# Predictions of a model fitted to DFT for possibly hypothetical materials (not first-principles results)

Calculations on Sr2Zr3Ge3O14 (P-1) with ML-r2SCAN yield an electron band mass of 0.68 m₀.
Calculations on Ge12H17Cl2N2O3Re (P1) with ML-r²SCAN+rVV10 yield an electron band mass of 3.0 m₀.
Calculations on InSi2Sb (Pc) with ML-r²SCAN+rVV10 yield an electron band mass of 0.253 m₀.
Calculations on SrSn2PtO6 (Pm) with ML-r²SCAN, without spin-orbit coupling, over all directions yield an electron band mass of 0.45 m₀.
Calculations on Mg4CeN4 (C2/m) with ML-r2SCAN yield an electron band mass of 7.4 m₀.
With ML-r²SCAN+rVV10, we obtain for SeBrF3 (Cc) an electron band mass of 2.05 m₀.
With ML-r²SCAN+rVV10, we obtain for Ca4GeBr4 (C2/m) an electron band mass of 0.47 m₀.
Calculations on MnNbO4 (I4_1md) with ML-r²SCAN+U yield an electron band mass of 3.2 m₀.
Calculations on Sr4Ca3Tl6Sn5Br30 (P4mm) with ML-r²SCAN+rVV10 yield an electron band mass of 0.59 m₀.
Calculations on RbSb2Cl7 (P-1) with ML-r²SCAN+rVV10 yield an electron band mass of 1.59 m₀.
Calculations on KLiAg3SbO5 (C2/m) with ML-r2SCAN yield an electron band mass of 0.52 m₀.
Calculations on LiZnMoF6 (Imma) with ML-r²SCAN+U yield an electron band mass of 0.72 m₀.